Compound  Method  Minimum atom–atom distance between film and substrate [angstrom]
NbPd₃ (001) deposited on YInO₃ (112̄0)  ML-r²SCAN+rVV10  1.9
Ho₂O₂Se (0001) deposited on Sm₂O₂Te (103)  ML-r²SCAN+rVV10  2.2
NaBr (100) deposited on cubic TaN (100)  ML-r²SCAN+rVV10  2.8
P6322 Ni3N(10-11) on P42/mnm FeGa3(001)  ML-r²SCAN+rVV10  2.2
Mo (110) deposited on Cs₂PtCl₆ (111)  ML-r²SCAN+rVV10  2.5
Im-3m Na(110) on I4/mmm Sr2ZnN2(001)  ML-r²SCAN+rVV10  2.4
P21/m V2O5(001) on P-3m1 La2O3(0001)  ML-r²SCAN+rVV10  2.6
SiGe (110) deposited on InBr (110)  ML-r²SCAN+rVV10  2.4
Sr₃SiO₅ (110) deposited on BaMg₂As₂ (0001)  ML-r²SCAN+rVV10  1.9
NbGa₃ (101) deposited on BaNb₄O₆ (001)  ML-r²SCAN+rVV10  2.2
R-3m KLuS2(10-11) on P63/mmc MoTe2(0001)  ML-r²SCAN+rVV10  3.5
SnO₂ (110) deposited on Sc₂O₃ (100)  ML-r²SCAN+rVV10  2.0